Rough figures, taken from calculations and perturbed at random.

For the acceptor level (0/1-) above Ev of Nb on W's site next to O on Se's site in 2H-WSe2 (P63/mmc), approximate HSE yields about -0.5 eV.
Using approximate HSE, we find that the binding energy (positive if bound) for neutral defects for Na on Sn's site next to a vacancy of Sn in alpha-SnO (P4/nmm) is -0.63 eV.
The work of separation W_sep without relaxation obtained with approximate r²SCAN for crystalline Nb3VN4 deposited on HfO2, with 7 O/nm² at the interface (remark: a learned potential made the glass) is about 4.5 J m⁻².
When migration of the Mo_Al–Va_Al pair in fcc Al is treated with approximate r²SCAN, the solute–vacancy pair binding energy (negative = repulsive) is about 0.1 eV.
The migration barrier height along [0 0 1] for gallium hopping between interstitial positions in zircon-type HfSiO4 (q = +3), according to approximate r²SCAN, is 0.50 eV.
Modelling P63mc BeO(10-10) on Pmc21 AlGaN2(010) [wurtzite (10-10)] with approximate r2SCAN+rVV10 with HSE06 band edges, one finds that the valence band offset of BeO with respect to AlGaN2 is -2.1 eV.
The approximate HSE result for the binding energy (positive if bound) for neutral defects of Nb on W's site next to O on Se's site in 2H-WSe2 (P63/mmc) is 0.21 eV.
The approximate HSE data give the ΔEm for migration in the (0 0 1) plane for titanium hopping between interstitial positions in wurtzite BeO (q = +4) (remark: In r2SCAN another form that isn't compact lies up to 0.1 eV below the one that the barrier counts from) as 1.16 eV.
The approximate PBE0 result for the donor level (1+/0) above Ev of the carbon–carbon complex (CB–CB) in c-BN is about 5.01 eV.
Going by approximate r2SCAN+rVV10 with HSE06 band edges, the Schottky barrier Φp for C(0001) [P63/mmc]/GaP(110) [F-43m] (remark: this method failed a lab check: a barrier's change between two metals on one substrate) should be 1.26 eV.
